A machine-learned model estimated all of the following values to approximate the stated functional; they are not calculations or measurements. Some random noise has been added.

Note on Be on a host lattice site sitting between the Ni3Ge film and the Si(001) surface (remark: an idealized interface): interfacial segregation energy (energy at the preferred interface site, taking the semiconductor interior as zero) with surrogate r2SCAN is -1.7 eV.
Within surrogate r2SCAN, the interfacial segregation energy for substitutional Zn at the interface of Cr on Ge(001) (remark: an idealized interface) comes to -0.4 eV.
Surrogate r2SCAN+rVV10 separation energy per unit area (after relaxation, impurity kept on the side that minimizes the energy) for the Cr(110)/YSi(111) (CrB structure) interface with 4.8e14 Cl atoms per square centimetre (remark: this method has passed no lab check, and failed one on pairs that react): about 1.5 J/m2.
Within surrogate r2SCAN, the segregation energy per atom (most stable interface position minus a position inside the semiconductor) for Ga substituting for Si at the interface between CoSi2 (fluorite type) and Si(110) (remark: an idealized interface) comes to -0.6 eV.
With surrogate r2SCAN, the segregation energy per atom (most stable interface position minus a position inside the semiconductor) for the P_Si substitutional defect at the Si(001) face beneath a layer of YPd3 (remark: an idealized interface) is -0.7 eV.
The surrogate HSE06 functional places the binding energy of the added interstitial for the defect in Si (Fd-3m) made by adding an interstitial Cl atom to a complex of one vacancy and four In on adjoining lattice sites (remark: all defects neutral) at about 3.93 eV.
Note that the surrogate HSE06 pair binding energy (neutral charge states, negative if unbound) for rutile SnO2 with Pt at a site normally held by Sn sitting right next to the P_O substitutional defect is 1.89 eV.
Surrogate HSE06 puts the defect-defect binding energy for a single As atom replacing Te in the first coordination shell of a vacant Te site in monolayer MoTe2 (remark: all defects neutral) at 0.7 eV.
Applied to Zn substituting for Mg and one B atom in place of a host Mg atom side by side in rock-salt MgO, surrogate HSE06 gives the binding energy (neutral pair relative to its separate neutral parts, positive if bound) as 1.3 eV.
The surrogate r2SCAN+rVV10 number for the relaxed film-substrate work of separation of Tl(0001) on B-ended aluminium diboride-type TaB2(0001) with S at 8.1 atoms per nm² where the two meet (remark: this method has passed no lab check, and failed one on pairs that react) is 0.8 J/m2.
For a system consisting of a complex of one vacancy and three Sn and one N on adjoining lattice sites in germanium, the surrogate HSE06 overall cluster binding energy (all species neutral, positive when more stable than the fully separated parts) is 3.3 eV.
In surrogate HSE06, the incremental interstitial binding energy associated with Ge (Fd-3m) containing an interstitial Al atom attached to a cluster of two B substituted next to a vacancy (remark: all defects neutral) is 5.64 eV.
What does surrogate HSE06 give for the neutral-state binding energy of an adsorbed Sc atom with Te at a site normally held by S as its nearest neighbour in monolayer WS2? 0.74 eV.
Within the surrogate r2SCAN approximation, the relaxed film-substrate work of separation for Ag(111)/ZrO2(-111) (baddeleyite structure) with F at 4.5 atoms per nm² between film and substrate (remark: not checked against measurements) takes the value 0.9 J/m².
